K2HfF6 in P-3m1 by ML-r2SCAN → average electron effective mass 0.78 m₀
Si0.52Al0.44P0.04O1.8 glass by ML-r2SCAN with HSE06's shift (remark: a learned potential made the glass; this method failed a lab check) → estimated Tauc gap energy E_T 6.47 eV